Machine-learning estimates, not calculations

formula & method & remark & work of interfacial separation [J m-2] \\
\hline
CsCl-type PrCd(111)/D03 LaMg3(111) & estimated r2SCAN+rVV10 & - & 2.21 \\
P-6m2 TaN(10-10) on P21/m HfSe3(001) & estimated r2SCAN+rVV10 & this method failed a lab check: work of separation & 0.33 \\